Surrogate-model predictions

quartz-type GeO2, substitutional Mg on the Ge sublattice paired with substitutional Na on the Ge sublattice by estimated HSE06 → pair binding energy at total charge -3 0.66 eV
zinc-blende GaAs [F-43m], nearest-neighbour configuration of one Ga atom in place of a host As atom and Mg substituting for Ga by ML-predicted HSE06 → fixed-charge binding energy for Ga_As(0) + Mg_Ga(-1) → Ga_As–Mg_Ga(-1) 0.36 eV
C-type Sc2O3, La_Sc-V_Sc pair by ML-predicted HSE06 → binding energy of the pair in charge state -3 0.43 eV
hexagonal La2O3 [P-3m1], N interstitial beside Ge replacing a La atom by ML-predicted HSE06 → binding energy (positive if they attract) (Ge_La(-1) + N_i(-1) → Ge_La–N_i(-2)) 0.72 eV
bixbyite In2O3, La on In's site next to interstitial K by ML-predicted HSE06 → binding energy for all-neutral constituents 0.1 eV
wurtzite AlN [P63mc], Mo on Al's site next to a vacancy of Al by ML-estimated HSE06 → fixed-charge binding energy for Mo_Al(+1) + v_Al(0) → Mo_Al–v_Al(+1) 2.17 eV
4H-SiC, first-neighbour pair formed by Ag on the C sublattice and Be at an interstitial site by estimated HSE06 → binding energy when E_F lies at the valence band's top 0.06 eV
monoclinic ZrO2, zirconium vacancy adjacent to vanadium at an interstitial site by ML-hybrid DFT (HSE06) (remark: shallow levels aren't counted) → (2+/3+) CTL below the CBM 4.54 eV
zinc-blende GaSb, substitutional Ca on the Ga sublattice diffusing with a Ga vacancy with charge +2 by ML-predicted r2SCAN → rate-limiting migration barrier 1.74 eV
CaF2 [Fm-3m], antimony migration by the interstitial mechanism, fluorite-type, charge -1 by ML-predicted r2SCAN → migration barrier 0.71 eV
diamond cubic Si, complex of Pd at a Si site and Pt at a Si site by surrogate HSE06 (remark: shallow levels aren't counted) → distance of the +1/0 level below the conduction band 0.87 eV
MgO [Fm-3m], vacancy-assisted Nb on Mg sites (with V_Mg), q = +1, rock-salt by ML-r2SCAN → migration barrier 3.57 eV
GaN, Ge interstitial in the 0 charge state, wurtzite by ML-HSE06 → rate-limiting migration barrier 1.17 eV
Y2O3 [Ia-3], migration of interstitial Si, bixbyite, charge -2 by ML-predicted r2SCAN → migration barrier 1.69 eV
CdTe [F-43m], Zr migration by the interstitial mechanism, zinc-blende, charge 0 by surrogate r2SCAN → diffusion barrier 0.92 eV
HfZrO4 [Pc], Zr interstitial paired with a single Cd atom replacing Hf at nearest-neighbour distance, an ordered alloy by estimated HSE06 (remark: shallow levels aren't counted) → location of ε(+3/+2) above the valence band edge 0.24 eV
zinc-blende InP, As_In-P_In complex by surrogate HSE06 → binding energy (positive if they attract) (Fermi level at mid-gap) 0.3 eV
monoclinic HfO2, Ca_Hf-N_i pair by estimated HSE06 → pair binding energy (Ca_Hf(-2) + N_i(+1) → Ca_Hf–N_i(-1)) 1.2 eV
α-Al2O3, Ta substituting for Al adjacent to Ta occupying one Al site by estimated HSE06 → binding energy (positive if they attract) (between neutral defects) 1.68 eV
h-BN [P63/mmc], extra K atom between lattice sites with a single Sn atom replacing B as its nearest neighbour by ML-predicted HSE06 → binding energy at E_F = the conduction band's bottom 1.56 eV
cubic ZnS, Li on Zn's site next to Li on Zn's site by ML-predicted HSE06 (remark: shallow levels aren't counted) → transition level above valence band (-1/-2) 0.42 eV
AlAs [F-43m], Br(i) [+1], zinc-blende by ML-estimated HSE06 → long-range migration barrier 1.34 eV
alpha-quartz SiO2 [P3221], P substituting for O paired with S in place of one O atom by ML-HSE06 → binding energy associated with P_O(-1) + S_O(0) → P_O–S_O(-1) 0.55 eV
sinoite (Si2N2O), 1NN complex of one Fe atom in an interstitial position with substitutional Ga on the N site by ML-HSE06 (remark: shallow levels aren't counted) → +1/0 charge-state transition energy above the VBM 2.97 eV